| formula | symmetry | system | method | remark | defect formation energy E^f for a mid-gap Fermi level [eV] |
|---|---|---|---|---|---|
| SrCd₂As₂ | P3̄m1, no. 164 | antisite Cd on the As sublattice (CdAs), in the growth that favours it most | ML-r²SCAN+rVV10 with HSE06 band edges | further charges may be stable | 1.7 |